Formula & Method & Remark & Estimated E_gap (excl. tail states) [eV] \\
\hline
S₀.₆₆Te₀.₂₃Ge₀.₁₁ glass & ML-HSE & a learned potential made the glass & 2.10 \\
S₀.₅₄Sb₀.₄₆ glass & ML-HSE & a learned potential made the glass & 2.07 \\